Estimated by a model fitted to DFT

compound; system; method; remark; transition level above valence band (+4/+3) [eV]
β-Ga2O3; Ti on the Ga site next to an interstitial Mn atom; ML-predicted HSE; shallow levels aren't counted; 1.09